Properties predicted by machine learning for known or invented materials (not first-principles results):

When Ac3Si2O8F (space group C2/c) (temp. 300 K) is calculated with ML-r2SCAN, the lattice thermal conductivity is 1.8 W/mK.
When ZnCdSb2O7 (space group C2/m) (at 300 K) is calculated with ML-r2SCAN, the lattice thermal conductivity is 5 W/mK.
We ran ML-r2SCAN on ordered Mg0.5Cd0.5O (space group R-3m) (temp. 300 K) and found that its lattice thermal conductivity is 9 W/mK.
We ran ML-r2SCAN on Cu2HgSiSe2S2 (space group C2) (temp. 300 K) and found that its lattice thermal conductivity is 1.3 W/mK.
When MgSnTeO6 (space group P42nm) (temp. 300 K) is calculated with ML-r2SCAN, the lattice thermal conductivity is 22 W/mK.
When okayamalite (Ca2SiB2O7) (temp. 300 K) is calculated with ML-r2SCAN, the lattice thermal conductivity is 10 W/mK.
We ran ML-r²SCAN+U on SrCrB3O7 (space group Cmme) (temp. 300 K) and found that its lattice thermal conductivity is 13 W/mK.
When Tl2VSn2PO10 (space group P21) (at 300 K) is calculated with ML-r2SCAN, the lattice thermal conductivity is 0.8 W/mK.
We ran ML-r²SCAN+rVV10 on TlBaPS4 (space group P21/m) (temp. 300 K) and found that its lattice thermal conductivity is 0.5 W/mK.
When BiMg2O2(AsO4) (space group Pnma) (at 300 K) is calculated with ML-r2SCAN, the lattice thermal conductivity is 3.4 W/mK.
We ran ML-r2SCAN on LaGeSbO6 (space group P312) (at 300 K) and found that its lattice thermal conductivity is 9 W/mK.
We ran ML-r2SCAN on Cs3La2Bi4BrO10 (space group R3m) (temp. 300 K) and found that its lattice thermal conductivity is 1.2 W/mK.